| Compound | Space group | Theory | Estimated energy band gap [eV] |
|---|---|---|---|
| UCo₆Ge₆ (uranium cobalt germanide) | No. 191 | ML-DFT-HSE06 | 0.0 |